| Compound | Symmetry | System | Theory | Remark | Result |
|---|---|---|---|---|---|
| β-(In0.125Ga0.875)2O3/β-Al1.25In0.25Ga0.5O3 interface, coherently strained to (−201)-oriented β-Al1.5Ga0.5O3 | - | - | an ML model of a dielectric-dependent hybrid + spin-orbit coupling | this method failed a lab check | conduction band offset of β-Al1.25In0.25Ga0.5O3 with respect to β-In0.25Ga1.75O3 0.87 eV |
| monoclinic Ba15Te8Se4S2O | #11 | - | ML-r²SCAN+rVV10 | - | effective mass (holes) 1.18 m_0 |
| monoclinic Zn2Al2Se5 | #9 | arsenic at the selenium position (As_Se) | an ML model of the study of a defect (r²SCAN, against HSE06's band edges) | further charges may be stable | E_form (mid-gap Fermi level, growth conditions favoring the defect) 0.64 eV |
| In0.125Al0.5Ga0.375As0.25Sb0.75/InAs interface, coherently strained to (001)-oriented ZnTe | - | - | ML-HSE06 + spin-orbit coupling | this method failed a lab check | valence band offset of In0.125Al0.5Ga0.375As0.25Sb0.75 with respect to InAs 0.29 eV |
| Sc6As2SeS3 | C2/m | - | ML-DFT (r2SCAN) | - | bulk resistivity at room temperature 32.2 μΩ-cm |
| orthorhombic SrGeO2 (001) | #59 | from the bulk band edges | ML-hybrid DFT (HSE06) | - | ionization potential 5.73 eV |
| BeCu deposited on ZnSe(110) | - | - | ML-r²SCAN with HSE06 band edges | this method failed a lab check | n-type SBH 0.78 eV |
| orthorhombic Ta2P3 (100) | #70 | - | ML-DFT (r2SCAN) | - | specific surface energy 0.90 J/m² |
| Ni(111) on SrO-ended SrTiO3(001) (cubic perovskite structure) | - | - | ML-r²SCAN+rVV10 with HSE06 band edges | - | n-type SBH 0.99 eV |
| La3Y2 | P-3m1 | (0001) surface | ML-DFT (r2SCAN) | - | workfunction 3.11 eV |
| monoclinic HfAs2O7 | #4 | - | ML-r²SCAN and HSE06 | - | ε(0) 7.9 |
| tetragonal Cs3Y3NpS8 | #139 | - | ML-r²SCAN+rVV10 | - | CBM effective mass 4.6 m_0 |